Approximate values from a learned model for real and hypothetical materials (not first-principles results):

Formula, Symmetry, System, Theory, Remark, Result
IrF₄, #43, at a temperature of 300 K, ML-r2SCAN meta-GGA, -, κL along c 3.25 W/(m·K)
BaMgZn₂, #62, -, ML-r2SCAN meta-GGA, -, CIELAB lightness L* 82.6
Ag₃ZrSr₂O₆, #12, -, ML-r2SCAN meta-GGA, -, phonon free energy at 100 K 42.7 meV atom⁻¹
Gd₂MoRu₃, #210, -, ML-r2SCAN meta-GGA, -, reflectivity at 450 nm 59.2 %
Ag3TaSe3Te, R3m, -, ML-r2SCAN+rVV10, -, width of the largest phonon bandgap 46 cm⁻¹
TaTi₁₀In₄C₇, #29, -, ML-r2SCAN meta-GGA, -, elastic constant C13 73 GPa
"Ta (110) (Im3̄m)/SrAl₄O₇ (110) (C2/c) interface, fit 2", -, -, ML-r2SCAN+rVV10, -, interface dipole Δ 2.59 eV
BeZnTe2, P-4m2, In on Zn's site, ML-HSE06 hybrid DFT, further charges may be stable, (+/0) level's depth below the conduction band minimum 0.67 eV
Pd₈AuSb₂, #71, -, ML-r2SCAN meta-GGA, -, ε2 at 0.5 eV excluding the intraband (Drude) term 79
Cu(IO₃)₂, #11, -, ML-r2SCAN+U+rVV10, -, ρ 5.44 g/cm^3
Nb₃Ni₇Si₄, #12, -, ML-r2SCAN meta-GGA, -, real part ε1 of the complex permittivity for 633 nm light 2.6
SrPt₂Al₃, #191, -, ML-r2SCAN meta-GGA, -, reflectivity at 650 nm 70.5 %
Y₂Ta₂NiRh₉W₂, #119, -, ML-r2SCAN meta-GGA, -, real part ε1 of the complex permittivity for 633 nm light 7.1
SrZn₃Ga, #107, -, ML-r2SCAN meta-GGA, -, C_abs/V of a small sphere in water (400–700 nm) 19.0 μm²/μm³
Fe3CoGa12, P4/mmm, -, ML-r2SCAN meta-GGA, -, cohesion energy 3.31 eV per atom
In₂VO₄(AsO₄), #129, -, ML-r2SCAN shifted to the HSE06 gap, -, direct absorption edge (α = 10 μm⁻¹) 4.83 eV
SrZnPdIn₅, #44, -, ML-r2SCAN meta-GGA, -, energy of the lowest-lying plasmon 11.3 eV
BaCd₂HgTe₄, #82, "Te monovacancy, at the chemical potential limit most favorable to the defect", ML-r2SCAN+rVV10 with HSE06 band edges, further charges may be stable, formation energy in the 0 charge state with the Fermi level at the valence band maximum 1.44 eV
In₀.₃₇₅Ga₀.₆₂₅P₀.₃₁₂₅Sb₀.₆₈₇₅/In₀.₀₆₂₅Al₀.₀₆₂₅Ga₀.₈₇₅Sb heterojunction grown on InP(110), -, -, ML-HSE06 with spin–orbit coupling, -, estimated bandgap of the first layer 0.59 eV
YNbO4, C2/c, at 300 K, ML-r2SCAN meta-GGA, -, thermal diffusivity due to phonons 1.95 mm²/s
ZrSeSCl₂, #2, -, ML-r2SCAN meta-GGA, -, non-SOC r2SCAN band gap 1.48 eV
Ca2Sc12ZnCo7Sn2O8, C2/c, -, ML-r2SCAN+U+rVV10, -, Debye temperature from the first moment of the phonon density of states 486 K
CuMnGaTe3, I222, -, ML-r2SCAN+rVV10 and PBEsol+U, -, piezoelectric coefficient d33 maximized over crystal orientation 1.2 pC/N
Ti₃Ir₂Os₃O₁₆, #129, -, ML-r2SCAN meta-GGA, -, reflectivity at 550 nm 24.8 %